Machine-learning estimates for known or invented materials (not first-principles results):

When TiNi6Ir (P-4m2) is calculated with ML-r²SCAN, the absorptive part of the interband relative permittivity at 0.5 eV is 93.